All results below come from a machine-learned surrogate that estimates what the named method would give; none is a calculation or measurement. Some random noise has been added.

In this work, the best-site segregation energy (interface minus semiconductor interior) for an extra Zr atom between lattice sites sitting between the Ti5Si3 (Mn5Si3 type) film and the Ge(110) surface (remark: an idealized interface) at the ML-DFT (r2SCAN) level is about -3.8 eV.
System: the Fe_i defect at the SiGe3(001) face beneath a layer of a-Tm0.7Al0.3O0.91N0.39 (remark: an idealized interface; a learned potential made the glass); functional: ML-DFT (r2SCAN); interface segregation energy (lowest-energy interface site minus semiconductor bulk site): about -1.8 eV.
The ML-DFT (r2SCAN) data give the film-substrate work of separation (including relaxation, with the impurity remaining on the surface where it is more stable) for an interface holding 9.8 O atoms per square nanometre between Pd(111) and SiO2(101) (α-cristobalite type) (remark: not checked against measurements) as 0.0 J m⁻².
The ML-hybrid DFT (HSE06) functional places the total cluster binding energy for a vacancy whose nearest neighbours include three Bi in diamond cubic Si (remark: all defects neutral) at 5.2 eV.
Checked the ML-r²SCAN+rVV10 impurity-modified work of separation for a layer of In(101) on a substrate of La-terminated X1 oxyorthosilicate-type La2SiO5(010) with 3.2 F atoms per square nanometre sandwiched between them (remark: this method failed a lab check: a work of adhesion's change between two substrates) and got 1.3 J m⁻².
The value we adopt for the ML-r²SCAN+rVV10 work of separation (relaxed separated slabs minus the joined interface, per unit area, with the impurity on its preferred side) of tugarinovite-type WO2(111) covered first with O impurities at 1.4e15 cm⁻² and then with Sb(0001) (remark: this method has passed no lab check, and failed one on pairs that react) is 0.85 J m⁻².
Entry for interstitial Hf at the a-Zr0.7La0.3O1.85/Si(100) interface (remark: an idealized interface; a learned potential made the glass): ML-DFT (r2SCAN) segregation energy (energy change on moving the dopant from inside the semiconductor to its most stable interface site) = -3.05 eV.
For an Au substitutional complexed with a B interstitial in diamond cubic silicon, the ML-hybrid DFT (HSE06) binding energy (neutral defects, positive if bound) is 1.5 eV.
The table lists the ML-DFT (r2SCAN) dopant segregation energy (positive if the dopant prefers the semiconductor interior to every interface site) for an interstitial C atom at the interface of Si(111) with an overlayer of VGe2 (remark: an idealized interface) as about -2.1 eV.
We consider the B_i defect at the Si(110) face beneath a layer of Ta (bcc) (remark: an idealized interface), for which the ML-DFT (r2SCAN) best-site segregation energy (interface minus semiconductor interior) is -3.6 eV.
According to ML-hybrid DFT (HSE06), the binding energy (positive if they attract) (between neutral defects) for the Te-vacancy pair (Te_Sb–v_Ga) in GaSb equals 1.18 eV.
Evaluating the pair binding energy (neutral pair from neutral constituents, energy cost of separating the pair) for the vacancy–zirconium complex (v<sub>C</sub>–Zr<sub>i</sub>) in 4H-SiC with ML-hybrid DFT (HSE06) gives about 4.37 eV.
For a substitutional Be atom at the WNi4 (relaxed from COD 1523560)/Si(100) interface (remark: an idealized interface), the interface segregation energy (referenced to the dopant inside the semiconductor, negative if the best interface site attracts it) expected from ML-DFT (r2SCAN) is -1.59 eV.
The ML-hybrid DFT (HSE06) functional places the binding energy (positive if they attract) (between neutral defects) for P on O's site next to Re on Zr's site in monoclinic ZrO2 (P21/c) at 1.82 eV.
The entry for an extra Li atom between lattice sites at the interface of Si(100) with an overlayer of Sc3Si5 (remark: an idealized interface) records the ML-DFT (r2SCAN) interfacial segregation energy as 0.04 eV.
Question: For the Pt(001)/X1 oxyorthosilicate-type La2SiO5(100) boundary decorated with 3.8 atoms/nm² of B (remark: not checked against measurements), what is the work of separation (relaxed separated slabs minus the joined interface, per unit area, with the impurity on its preferred side) in ML-DFT (r2SCAN)? Answer: 1.2 J m⁻².
For the minimum segregation energy (interface minus semiconductor interior, at the most favourable site) for one Zn atom in place of a host Si atom at the buried interface of Mg2La-covered Si(111) (remark: an idealized interface), the ML-DFT (r2SCAN) value is -1.8 eV.
